an ML model of a learned potential predicts that amorphous Ge48Se38S14 has a density of 4.35 g/cm³.

an ML model of a learned potential gives a-Ge55As13Se32 a density of 4.74 g/cm³.

an ML model of a learned potential predicts that amorphous Si58Al34Y8 oxide has a density of 2.60 g/cm³.

an ML model of a learned potential predicts that a-As53Ga7Se20S20 has a density of 4.08 g/cm³.

an ML model of a learned potential gives a-Al0.62Si0.28Ti0.1O1.472N0.146 a density of 2.82 g/cm³.

an ML model of a learned potential gives amorphous As94Y6 oxynitride with 31% N a density of 4.10 g/cm³.

an ML model of a learned potential predicts that amorphous Ta64Si36 oxide has a density of 5.07 g/cm³.

an ML model of a learned potential predicts that a-Ga23Ge2Te60Se15 has a density of 5.24 g/cm³.